Estimates, from a fitted model

# ML-estimated energy gap [eV]; ML-estimated thermal conductivity [W/(m K)]; ML-estimated Debye temperature [kelvin]
NaLaSiSe$_{0.5}$S$_{3.5}$: 3.5, 1.08, 265
NaTlSe$_2$: 1.5, 0.69, 159
Si$_{1.9}$Ge$_{0.1}$N$_2$O: 6.1, 23.3, 827
Ag3Ta0.4Nb0.6Te4: 1.3, 0.79, 138
WSe1.2S0.8: 1.8, 37.7, 239
Ca0.5Zn0.5O: 4.4, 4.69, 488
Ga$_{1.56}$Sb$_{0.44}$Te$_{0.3}$: 0.59, 13.7, 218
B$_2$Ni$_5$PtS$_{10}$: 0.69, 3.25, 344
Rb$_2$(N$_3$)I: 4.7, 1.08, 164
Rb$_{0.03}$K$_{0.97}$F: 10.4, 4.63, 323
Pr2S0.6Te0.4O2: 3.1, 3.50, 312
AgCdPS$_4$: 2.7, 0.86, 228
Cs$_{0.03}$K$_{0.97}$F: 10.4, 4.46, 319
Zn0.01Cd0.99P4: 1.0, 2.63, 303
Tl2O2.85S0.15: 2.4, 1.27, 190
ZnIn$_4$Rh$_2$Se$_{10}$: 1.1, 1.71, 211